Estimates from a network trained on simulations (not calculations):

ML-DFT-r2SCAN gives BaSrBiInO6 (P-3m1) a total (electronic + ionic) dielectric constant of 21.4.
ML-r2SCAN+U and HSE06 predicts that SrNiPd3O8 (R-3m) has a total (electronic + ionic) dielectric constant of 9.2.
ML-DFT-r2SCAN predicts that Na3Sn2ClO6 (R-3c) has a total (electronic + ionic) dielectric constant of 9.3.
ML-DFT-r2SCAN gives Lu4Zr3O12 (P-1) a total (electronic + ionic) dielectric constant of 19.4.
ML-DFT-r2SCAN predicts that Bi9SO13 (P-3) has a total (electronic + ionic) dielectric constant of 33.2.
ML-r2SCAN+U and HSE06 gives Cs8Ti3In3Fe2O16 (P21/c) a total (electronic + ionic) dielectric constant of 11.3.
ML-DFT-r2SCAN gives HgAlAsSe (R3m) a total (electronic + ionic) dielectric constant of 14.5.
ML-DFT-r2SCAN gives Sc2BrClO2 (R-3m) a total (electronic + ionic) dielectric constant of 9.9.
ML-DFT-r2SCAN gives GaNiTeAs2Se (P2_1) a total (electronic + ionic) dielectric constant of 20.0.
ML-r2SCAN and r2SCAN+rVV10 gives Sr4HfTh2BiO13 (C2/c) a total (electronic + ionic) dielectric constant of 21.5.
ML-DFT-r2SCAN gives AgTaWO6 (Ima2) a total (electronic + ionic) dielectric constant of 51.2.
ML-DFT-r2SCAN predicts that Rb3AuN4 (Pmmn) has a total (electronic + ionic) dielectric constant of 7.9.
ML-DFT-r2SCAN gives Mg3HgO4 (Pmn2_1) a total (electronic + ionic) dielectric constant of 8.4.
ML-DFT-r2SCAN gives Sc4HfSiO4(AsO4)4 (I41/a) a total (electronic + ionic) dielectric constant of 16.1.
ML-r2SCAN+U, with HSE06's ε∞ gives Tl2Ni2TeO6 (C2/m) a total (electronic + ionic) dielectric constant of 14.0.
ML-DFT-r2SCAN predicts that Ac4Ti3O12 (P6_3) has a total (electronic + ionic) dielectric constant of 41.7.
ML-r2SCAN+U and HSE06 gives FeO2 (Pbca) a total (electronic + ionic) dielectric constant of 22.2.
ML-r2SCAN+U and HSE06 predicts that RbNb3O8 (P21/m) has a total (electronic + ionic) dielectric constant of 16.8.
ML-r2SCAN+U and HSE06 gives trirutile magnesium antimonate a total (electronic + ionic) dielectric constant of 9.7.
ML-DFT-r2SCAN gives SrAl3GeN5 (P2_1/m) a total (electronic + ionic) dielectric constant of 12.6.
ML-r2SCAN and r2SCAN+rVV10 gives SnO (tin monoxide) (Pmn2_1) a total (electronic + ionic) dielectric constant of 11.1.
ML-DFT-HSE06 gives Ba2Sr6Nb2O17 (P321) a total (electronic + ionic) dielectric constant of 15.3.
ML-r2SCAN and r2SCAN+rVV10 gives CsLuO2 (R-3m) a total (electronic + ionic) dielectric constant of 16.3.
ML-DFT-r2SCAN predicts that Ni2Si5O12 (Ima2) has a total (electronic + ionic) dielectric constant of 4.54.
ML-r2SCAN and r2SCAN+rVV10 gives AgPSe3F6 (C2/m) a total (electronic + ionic) dielectric constant of 7.1.
ML-r2SCANh gives Ca6NbO8 (Fm-3m) a total (electronic + ionic) dielectric constant of 12.5.
ML-DFT-r2SCAN predicts that Pb3TeO4I2 (Amm2) has a total (electronic + ionic) dielectric constant of 39.2.
ML-DFT-r2SCAN gives C-type ytterbium oxide a total (electronic + ionic) dielectric constant of 13.0.
ML-r2SCAN and HSE06 gives SrCa7Ga16Te4O28 (P4/mnc) a total (electronic + ionic) dielectric constant of 12.3.
ML-DFT-r2SCAN gives Cs2CaMg4Mo2C2O15 (R-3m) a total (electronic + ionic) dielectric constant of 8.5.
ML-DFT-r2SCAN gives Ca2Sc2O5 (P2_1/m) a total (electronic + ionic) dielectric constant of 15.2.
ML-r2SCAN+U, with HSE06's ε∞ predicts that La2Zr4Ge3O17 (P-42_1m) has a total (electronic + ionic) dielectric constant of 17.9.